Estimated by a model fitted to DFT

ZB InP, defect pair of a Na atom occupying an In lattice site and an In monovacancy / ML-estimated HSE06 (remark: shallow levels aren't counted) / transition level above valence band (-2/-3) 1.29 eV
diamond cubic Si (space group Fd-3m), F on Si's site next to interstitial Si / estimated HSE06 (remark: shallow levels aren't counted) / transition level above valence band (+1/0) 0.77 eV
ferroelectric orthorhombic HfO$_{2}$, defect pair of a Sn atom occupying a Hf lattice site and a Ta atom occupying a Hf lattice site / ML-estimated HSE06 / binding energy (positive if they attract) (between neutral defects) 0.1 eV
monoclinic ZrO2 (space group P21/c), Ga on Zr's site next to W on Zr's site / ML-estimated HSE06 / binding energy (positive if they attract) (between neutral defects) 3.14 eV
SiC (space group No. 186), vacancy-assisted diffusion of substitutional Au on Si sites, 4H, charge state +1 / ML-predicted r²SCAN / migration barrier 4.5 eV
theta-Al2O3 (space group C2/m), Al on O's site next to Se on O's site / ML-estimated HSE06 / binding energy (positive if they attract) (Al_O(0) + Se_O(0) → Al_O–Se_O(0)) 0.98 eV
β-Si3N4 (space group P63/m), Sn on Si's site next to interstitial Si / ML-estimated HSE06 (remark: shallow levels aren't counted) / transition level above valence band (0/-2) 4.41 eV
cubic diamond (C), defect pair of Mg on a lattice site and a Na interstitial / ML-predicted HSE06 / binding energy (positive if they attract) (Mg_C(-2) + Na_i(+1) → Mg_C–Na_i(-1)) 3.44 eV
CdTe (space group No. 216), vacancy-assisted diffusion of substitutional Se on Te sites, zinc-blende, charge state +2 / ML-predicted r²SCAN / migration barrier 1.21 eV
ordered Hf$_{0.5}$Zr$_{0.5}$O$_{2}$ (space group No. 7), defect pair of a Sr atom occupying a Hf lattice site and a W atom occupying a Hf lattice site, ordered alloy structure / ML-predicted HSE06 / binding energy (positive if they attract) (Sr_Hf(-2) + W_Hf(-3) → Sr_Hf–W_Hf(-5)) -0.58 eV
cubic BAs (space group No. 216), defect pair of a Hf atom occupying a B lattice site and a Si atom occupying an As lattice site / ML-estimated HSE06 / binding energy (positive if they attract) (Hf_B(+1) + Si_As(-1) → Hf_B–Si_As(0)) 0.59 eV
GeO$_{2}$ (space group No. 136), vacancy-assisted diffusion of substitutional Be on Ge sites, rutile, charge state -6 / ML-estimated r²SCAN / migration barrier 2.22 eV
beta-Ga$_{2}$O$_{3}$ (space group No. 12), defect pair of a Lu atom occupying a Ga lattice site and an O monovacancy / ML-predicted HSE06 / binding energy (positive if they attract) (Lu_Ga(0) + v_O(+2) → Lu_Ga–v_O(+2)) 0.12 eV
α-quartz SiO2 (space group P3221), B on Si's site next to Sc on Si's site / ML-predicted HSE06 (remark: shallow levels aren't counted) / transition level above valence band (0/-1) 1.93 eV
TiSi$_{2}$ (space group No. 70), vacancy-assisted diffusion of substitutional Sr on Si sites, C54 / ML-r²SCAN / migration barrier 1.82 eV
alpha-Ge, defect pair of Pd on a lattice site and an O interstitial / ML-predicted HSE06 (remark: shallow levels aren't counted) / transition level above valence band (0/-1) 0.46 eV